Estimates, from a fitted model

Columns: ML-estimated energy gap [electron volts]; ML-estimated formation enthalpy per atom [eV per atom]
Ba3Tb2P4Se16 = 2.18, -1.17
DyTeBr = 2.04, -1.80
GaErO3 = 4.89, -3.14
Rb3SiAsSe7 = 1.85, -0.80
Er2Si3Sn2O13 = 5.20, -3.02
Tl0.8In0.64Sn0.36Se2 = 1.56, -0.52
Li2GeSeO6 = 4.89, -1.67
Gd2CaB4O10 = 6.44, -3.24
Cs3TbS3O12 = 6.92, -2.26
Sc3CsS5 = 2.19, -2.11
Ca2YB2O6Cl = 5.93, -3.24
Mo3Mg2S8 = 1.40, -1.07
CeSeS = 1.33, -2.01
TbCe2ClO4 = 2.64, -3.71
CdS0.35Te0.65 = 1.52, -0.59
TaMg2N3 = 2.44, -1.32
Bi2TeS2 = 0.33, -0.27
SnEuO3 = 2.22, -2.64
Ag3In1.92Al0.08P3O12 = 3.34, -1.96
HgC2S2F3 = 3.62, -0.80
KAl0.5In0.5Te2 = 1.95, -0.87
CaCSeO5 = 5.23, -1.86
Bi2O2S3Sr2 = 1.75, -1.65
BiNaBaS3 = 1.55, -1.30